Surrogate-model predictions for real and hypothetical materials

Calculations on orthorhombic manganese orthostannate (#55) with ML-r2SCAN+U yield an energy separation to the next conduction band of 2.63 eV.
Calculations on orthorhombic Mg8Mn6Si2S23 (#25) with ML-r2SCAN+U yield a DOS(E_F) of 0.139 per eV per atom.